## Cs3SiAs2BrCl11 (P2_1)
ML-r2SCAN meta-GGA results
average volume per atom: 32.1 Å^3/atom

## CsLaPo2 (P6_3/mmc)
ML-r2SCAN meta-GGA results
r2SCAN-calculated gap in the absence of spin-orbit effects: 1.75 eV

## Rb2Fe3AgRuF24 (Fdd2)
ML-r2SCAN+U shifted to the HSE06 gap results
threshold energy for direct absorption of 1 per micrometer: 2.44 eV

## Ba3Al2 (C2/c)
ML-r2SCAN meta-GGA results
L*: 74.1

## Hf5Ga4 (P63/mcm)
ML-r2SCAN meta-GGA results
ε_2^inter(2 eV): 18.5

## Sc3Ti4ZrN8 (R-3m)
ML-r2SCAN meta-GGA results
R at the reflectance dip: 11.1 %

## Al3Ir9Pd2Rh10 (F222)
ML-r2SCAN meta-GGA results
net magnetic moment μ: 0.000 μ_B/atom

## KBe4AlAsP3 (Imm2)
ML-r2SCAN+rVV10 results
net magnetic moment μ: 0.000 μ_B/atom